ML estimates for possibly hypothetical materials (not calculations).

Calculations on Zr3Fe2PtAl3 [P-62m] with ML-r²SCAN yield an E_coh per atom of 5.35 eV per atom.